Estimates for ideal, clean interfaces

| compound | method | remark | ideal work of separation (W<sub>sep</sub>) [J/m2] |
|---|---|---|---|
| TiSe<sub>2</sub> (0001)/HgI<sub>2</sub> (001) | ML-predicted r2SCAN+rVV10 | this method failed a lab check: work of separation | 0.2 |
| Sn (110)/BaCu<sub>2</sub>Se<sub>2</sub> (001) | ML-predicted r2SCAN+rVV10 | this method failed a lab check: work of separation | 1.2 |
| K<sub>2</sub>PdCl<sub>4</sub> (001)/rhombohedral Al<sub>2</sub>O<sub>3</sub> (01-12) | ML-predicted r2SCAN+rVV10 | - | 0.4 |
| TaO<sub>2</sub> (100)/GeSe (100) | ML-predicted r2SCAN+rVV10 | this method failed a lab check: work of separation | 0.4 |
| Bi<sub>2</sub>Te<sub>3</sub> (0001)/MgTe (10-10) | ML-predicted r2SCAN+rVV10 | - | 0.3 |
| Hf (10-10)/hexagonal CdS (10-10) | ML-predicted r2SCAN+rVV10 | this method failed a lab check: work of separation | 2.3 |
| Fm-3m Co(110) on P-3m1 HfS2(0001) | ML-predicted r2SCAN+rVV10 | this method failed a lab check: work of separation | 1.2 |
| SiTe<sub>2</sub> (10-10)/Nb<sub>2</sub>O<sub>5</sub> (111) | ML-predicted r2SCAN+rVV10 | this method failed a lab check: work of separation | 0.3 |
| Im-3m Ta(110) on P-6m2 ZrTe(11-20) | ML-predicted r2SCAN+rVV10 | - | 2.6 |
| ScPt<sub>3</sub> (100)/LaMg<sub>2</sub> (100) | ML-predicted r2SCAN+rVV10 | - | 3.7 |
| YGe<sub>3</sub> (001)/BaAg<sub>5</sub> (10-10) | ML-predicted r2SCAN+rVV10 | - | 1.6 |
| BeSe (110)/InTaO<sub>4</sub> (110) | ML-predicted r2SCAN+rVV10 | - | 1.7 |
| Cmcm CrB(111) on Cmcm BaZnOS(010) | ML-predicted r2SCAN+rVV10 | this method failed a lab check: work of separation | 0.9 |
| Cmcm V2B3(010) on I4/mcm Hf2Si(001) | ML-predicted r2SCAN+rVV10 | - | 5.2 |
| I-43d Cu15Si4(110) on F-43m AlP(110) | ML-predicted r2SCAN+rVV10 | this method failed a lab check: work of separation | 1.8 |
| ScTe (10-13)/LiPd (0001) | ML-predicted r2SCAN+rVV10 | - | 2.7 |